Learned estimates of DFT results:

| compound | space group | functional | energy of formation [eV per atom] |
|---|---|---|---|
| KLiBaZnF6 | F-43m, No. 216 | ML-r2SCAN | -3.31 |
| HfTeS4 | P2/c, No. 13 | ML-r2SCAN | -0.83 |
| indium aluminum antimonide (InAl7Sb8) | C2, No. 5 | ML-r2SCAN+rVV10 | -0.23 |
| zirconium hafnium manganese nitride (Zr2Hf3Mn3N) | P3m1, No. 156 | ML-r2SCAN | -0.53 |
| PdAl2Si | Amm2 | ML-r2SCAN | -0.35 |
| Rh3B7O13Br | P4/n, No. 85 | ML-r2SCAN | -2.01 |
| Cs18Si3Bi2S20 | I-42m | ML-r2SCAN+rVV10 | -1.24 |
| Li18B20P5N15 | R-3m, No. 166 | ML-r2SCAN+D4 | -0.99 |